Surrogate-model predictions

Calculations on a vacancy of O next to interstitial Ni in monoclinic HfO2 with estimated HSE06 (remark: shallow levels aren't counted) yield a location of ε(+1/0) above the valence band edge of 3.91 eV.